Surrogate-model predictions

estimated HSE06 gives the C_i–S_Ge pair in Ge-I a pairing energy (EF = Ev + Eg/2, > 0 is attractive) of 2.07 eV.
ML-predicted HSE06 gives a vacancy of C next to interstitial F in 4H-SiC in P63mc a pairing energy ((v_C-F_i)^{-1} from v_C^{0} + F_i^{-1}, > 0 is attractive) of 1.97 eV.
ML-predicted HSE06 predicts that Al on In's site next to B on Ga's site in CuAu-I ordered InGaAs2 in P-4m2 (an ordered alloy) has a pairing energy (neutral defects, > 0 is attractive) of -0.08 eV.
ML-estimated HSE06 predicts that the Li_i–Fe_i pair in monoclinic HfO2 in P21/c has a pairing energy (n-type limit, EF = Ec, > 0 is attractive) of 0.26 eV.